Machine-learning estimates, not calculations

| Compound | Method | Remark | Work of separation per unit area [J m⁻²] |
|---|---|---|---|
| barium fluoride (110)/copper gallium diselenide (110) stack | ML-predicted r2SCAN+rVV10 | - | 0.4 |
| Mo₃Al₂C (110)/YZn (110) stack | ML-predicted r2SCAN+rVV10 | - | 3.4 |
| C2/m CoGe(110) on P42/mnm MoO2(100) | ML-predicted r2SCAN+rVV10 | - | 1.6 |
| nickel disilicide (111)/titanium trialuminide (001) stack | ML-predicted r2SCAN+rVV10 | - | 3 |
| Pnma Sr2Si(001) on C2/c BiO2(100) | ML-predicted r2SCAN+rVV10 | - | 2.8 |
| copper gallium diselenide (101)/SnF₃ (110) stack | ML-predicted r2SCAN+rVV10 | - | 0.5 |
| Im-3m Nb(110) on I4/mmm NbPd3(101) | ML-predicted r2SCAN+rVV10 | - | 4.2 |
| potassium (110)/Pt₂Ge (10-10) stack | ML-predicted r2SCAN+rVV10 | - | 1.4 |
| ThNi₂ (0001)/dicobalt silicide (100) stack | ML-predicted r2SCAN+rVV10 | - | 4.6 |
| dizirconium silicide (101)/Co₂AlSi₂ (0001) stack | ML-predicted r2SCAN+rVV10 | - | 3.6 |
| holmium (10-11)/sodium tetrafluoroaluminate (010) stack | ML-predicted r2SCAN+rVV10 | this method failed a lab check: work of separation | 0.5 |
| NdMg₂ (111)/niobium carbide (100) stack | ML-predicted r2SCAN+rVV10 | - | 2.2 |